Learned estimates of DFT results for known or invented materials (not calculations)

With ML-HSE06, we obtain for monoclinic Ge13H9BrN2O2 (P2_1, No. 4) a predicted band gap E_g of 1.89 eV.

With ML-G0W0 with spin-orbit coupling, we obtain for triclinic Ag8Cd4Si4Te7Se8S (P1, No. 1) a predicted band gap E_g of 1.48 eV.

Calculations on tetragonal Sr2ZnReO6 (I4/m, No. 87) with ML-HSE06 yield a predicted band gap E_g of 1.14 eV.

Calculations on tetragonal Sr2Au2Pb (P4_2/mnm, No. 136) with ML-HSE06 yield a predicted band gap E_g of 0.00 eV.

Calculations on trigonal LuMnV5Cr4O18 (P-31c, No. 163) with ML-HSE06 yield a predicted band gap E_g of 2.25 eV.

Calculations on orthorhombic Cs3LaO3 (Imma, No. 74) with ML-HSE06 yield a predicted band gap E_g of 2.75 eV.

With ML-HSE06, we obtain for RbAuF2 (R-3m) a predicted band gap E_g of 4.15 eV.

With ML-HSE06, we obtain for Ti16V2Ga3Co3C9 (P-62m) a predicted band gap E_g of 0.00 eV.

Calculations on Hf2V3PH3O12F (P-1) with ML-HSE06 yield a predicted band gap E_g of 3.21 eV.

With ML-HSE06+D3, we obtain for hexagonal CsSrAs (P6_3mc, No. 186) a predicted band gap E_g of 1.59 eV.

With ML-HSE06, we obtain for tetragonal La2Pd4BiSn3 (P-4m2, No. 115) a predicted band gap E_g of 0.00 eV.

Calculations on tetragonal HoOBr (P4/ncc, No. 130) with ML-HSE06 (remark: 4f levels left out) yield a predicted band gap E_g of 5.62 eV.

Calculations on tetragonal Th2AlSi5Te2N9 (P-4, No. 81) with ML-HSE06 yield a predicted band gap E_g of 2.57 eV.

With ML-HSE06, we obtain for monoclinic KTbSi2O6 (P2_1/c, No. 14) (remark: 4f levels left out) a predicted band gap E_g of 6.53 eV.

Calculations on NASICON-type KSn2(PO4)3 with ML-G0W0 with spin-orbit coupling yield a predicted band gap E_g of 7.21 eV.

Calculations on monoclinic Y2B4S3F18 (C2, No. 5) with ML-DD-RSH-CAM with spin-orbit coupling yield a predicted band gap E_g of 5.78 eV.

Calculations on orthorhombic Ba6NaSbP8 (P222_1, No. 17) with ML-HSE06 yield a predicted band gap E_g of 1.31 eV.

Calculations on rhombohedral Li4P2S6 (R3, No. 146) with ML-HSE06 yield a predicted band gap E_g of 3.80 eV.

With ML-HSE06, we obtain for rhombohedral SrSiF6 (R-3m, No. 166) a predicted band gap E_g of 10.01 eV.

Calculations on Ti4As3S (P63/mmc) with ML-HSE06 yield a predicted band gap E_g of 0.00 eV.

With ML-DD-r2SCANH, we obtain for SrB2C2 (I4/mcm) a predicted band gap E_g of 0.95 eV.

With ML-HSE06, we obtain for LiAl2F6 (P42/mnm) a predicted band gap E_g of 0.03 eV.

Calculations on tetragonal LiGa2PS2 (I-4m2, No. 119) with ML-G0W0 with spin-orbit coupling yield a predicted band gap E_g of 3.20 eV.

With ML-HSE06, we obtain for Rb2MnV2O6Br2 (Cmm2) a predicted band gap E_g of 3.20 eV.